Approximate values from a learned model for possibly hypothetical materials (not simulated directly)

When Ra2Pu2O7 (Fd-3m) is calculated with ML-r2SCAN+U, the estimated least direct gap is 1.1 eV.
We ran ML-DFT (r2SCAN) on Ba2CuGa4Sn3 (P-4m2) and found that its interband ε2 (0.75 eV) is 38.
We ran ML-DFT (r2SCAN) on Ca2Y2MgScTi3Au4 (P1) and found that its lowest plasmon is 12 eV.
When BaSrPdAl (R3m) is calculated with ML-DFT (r2SCAN), the cohesive energy is 3.4 eV/atom.